Surrogate-model predictions

{"formula": "film of hexagonal Nd(0001) on orthorhombic ScGe(001)", "xc": "ML-estimated r2SCAN+rVV10", "separation work [J m-2]": 2.02}
{"formula": "film of cubic HfRu(100) on cubic YIr2(111)", "xc": "ML-estimated r2SCAN+rVV10", "separation work [J m-2]": 4.13}
{"formula": "film of fcc Au(110) on trigonal Nd2O2Se(0001)", "xc": "ML-estimated r2SCAN+rVV10", "remark": "this method failed a lab check: work of separation", "separation work [J m-2]": 1.02}
{"formula": "P4/nmm TaMoN(001) on P6422 TaSi2(10-11)", "xc": "ML-estimated r2SCAN+rVV10", "separation work [J m-2]": 1.83}
{"formula": "film of 4H SiC(10-10) on cubic PbS(100)", "xc": "ML-estimated r2SCAN+rVV10", "separation work [J m-2]": 1.79}
{"formula": "film of tetragonal Ba2PbO4(110) on rhombohedral MoS2(0001)", "xc": "ML-estimated r2SCAN+rVV10", "separation work [J m-2]": 0.41}
{"formula": "film of β-Ta2N(10-10) on fcc Al(100)", "xc": "ML-estimated r2SCAN+rVV10", "separation work [J m-2]": 3.05}
{"formula": "film of zinc-blende ZnTe(110) on orthorhombic OsP2(101)", "xc": "ML-estimated r2SCAN+rVV10", "separation work [J m-2]": 1.01}
{"formula": "film of hexagonal Ru(0001) on cubic SiC2N4(100)", "xc": "ML-estimated r2SCAN+rVV10", "remark": "this method failed a lab check: work of separation", "separation work [J m-2]": 1.15}
{"formula": "film of cubic LaRu2(100) on A15 Nb3Au(111)", "xc": "ML-estimated r2SCAN+rVV10", "separation work [J m-2]": 4.23}
{"formula": "film of cubic SrTl(100) on rhombohedral CuGaO2(01-12)", "xc": "ML-estimated r2SCAN+rVV10", "remark": "this method failed a lab check: work of separation", "separation work [J m-2]": 1.23}
{"formula": "film of cubic RuAl(110) on columbite CaNb2O6(010)", "xc": "ML-estimated r2SCAN+rVV10", "remark": "this method failed a lab check: work of separation", "separation work [J m-2]": 1.48}